Predictions of a model fitted to DFT for possibly hypothetical materials.

| Compound | Symmetry | Functional | Result |
|---|---|---|---|
| intermetallic BaNi2Bi2 | No. 11 | ML-r²SCAN+rVV10 | formation energy with SOC -0.35 eV atom⁻¹ |
| BIn2LuS6 | P-1 | ML-r²SCAN+rVV10 shifted to the HSE06 gap | direct optical absorption onset E_onset at 10 μm⁻¹ 3.54 eV |